Neural-network predictions for known or invented materials (not calculations):

bilayer NbAgP2Se6 was studied in ML-r²SCAN+rVV10 (remark: this method failed a lab check), where its work of separation equals 0.274 J/m². Within ML-DFT (r2SCAN), Ni38TeO40 [Cm] is found to have a hole mass of 5.0 m_e.